Machine-learning estimates for materials that may not exist (not calculations)

ML-r²SCAN run on YbMg2N2 (P-3) finished: VLT (10 nm film) = 78 %
ML-r²SCAN run on manganese tantalum silicide (Mn8TaSi2) (C2/m, #12) finished: maximum spin moment within an atomic sphere = 3.2 μ_B